# Estimates from a network trained on simulations for materials that may not exist (not simulated directly)

Rb₂Zr₂SeCl₄F₄ (space group P1̄) by ML-DFT (r2SCAN) → predicted energy band gap 3.18 eV
MgS₀.₄₃₇₅Se₀.₅₆₂₅/Si₀.₁₂₅Ge₀.₈₇₅ on a (001) MgS substrate by ML-HSE06+SOC (remark: this method failed a lab check) → valence band offset ΔEv (positive if lower in Si₀.₁₂₅Ge₀.₈₇₅) -2.20 eV
UCoSi2 (space group Cmcm), (131) surface by ML-RPBE → E_ads(N) from RPBE -1.30 eV
Hf3Ti3H8N2 (space group F-43m) by ML-DFT-PBEsol → shear modulus 85 GPa